Estimates from a network trained on simulations for materials that may not exist (not simulated directly)

Compound	Symmetry	Case	Method	Remark	Result
Sc2Si2O7	Fd-3m	interstitial H	an ML model of the study of a defect (r2SCAN, against HSE06's band edges)	further charges may be stable	defect formation energy at mid-gap under the most favorable growth conditions 1.81 eV
monolayer TiS3 on Td-MoTe2	-	-	ML-r2SCAN+rVV10 with HSE06 band edges	this method failed a lab check	Schottky barrier to the conduction band 0.35 eV
Zr5Te4 on 3C-SiC(001)	-	-	ML-r2SCAN with HSE06 band edges	this method failed a lab check	Schottky barrier to the conduction band 0.36 eV
melt-quenched amorphous Ge-Si-O-N (cation ratio Ge:Si = 51:49, N/(N+O) = 0.44)	-	-	ML-r2SCAN with HSE06's shift	a learned potential made the glass; this method failed a lab check	estimated Eg (Tauc) 3.98 eV
amorphous Sr70As22Ta8 oxide	-	-	an ML model of a learned potential	-	density 4.62 g/cc
orthorhombic beryllium chloride	Pna2_1, orthorhombic	-	ML-r²SCAN	-	elastic shear modulus 10.0 GPa
melt-quenched amorphous ZrLaOx (Zr:La = 94:6)	-	-	ML-r2SCAN+rVV10	a learned potential made the glass	formation energy -3.68 eV/atom
amorphous As78Zn13Hf9 oxide	-	-	ML-r2SCAN+rVV10	a learned potential made the glass	E 52.3 GPa
tetragonal Y4Sb2Se(001) slab	I-42d, tetragonal	-	an ML model of the study of adsorption in HSE06+D4 (starting from r2SCAN+rVV10's structures)	-	O* adsorption energy ΔE_ads (hybrid DFT, HSE06+D4) -3.35 eV
monolayer α-In2Se3 (tetrahedral In down) on ZrN(100)	-	-	ML-r2SCAN+rVV10 with HSE06 band edges	this method failed a lab check	Schottky barrier to the conduction band -0.02 eV
triclinic Bi5Tl3K2Cs10Se15	P-1, triclinic	-	ML-r2SCAN+rVV10	-	compression modulus 14.5 GPa
cubic GaOsSc2	Fm-3m, cubic	-	ML-r²SCAN	without LO-TO splitting	top zone-centre optical mode 257 1/cm
tetragonal Ac3LiNa2C6N12	I422, tetragonal	-	ML-PBEsol+U	-	static relative permittivity 12.5
Ca2ZnWO6	P21/c	(10-1) surface, from the bulk band edges	ML-HSE06	-	ionization potential (IP) 7.75 eV
melt-quenched amorphous Ge–As–Te–S (20 at.% Ge, 9 at.% As, 56 at.% Te and 15 at.% S)	-	-	ML-r2SCAN+rVV10	a learned potential made the glass	E 19.5 GPa
Mn3Co on amorphous SiO2	-	-	ML-r²SCAN	a learned potential made the glass; this method failed a lab check	EWF 4.29 eV